A fitted model's guesses for materials that may not exist (not calculations)

| Formula | Functional | Remark | Interface separation energy [J/m2] |
|---|---|---|---|
| orthorhombic GdScO$_3$(110) deposited on cubic PrN(100) | ML-r²SCAN+rVV10 | this method failed a lab check | 1.5 |
| cubic LaSn$_3$(100) deposited on hexagonal Ti$_5$Si$_3$(0001) | ML-r²SCAN+rVV10 | this method failed a lab check | 2.7 |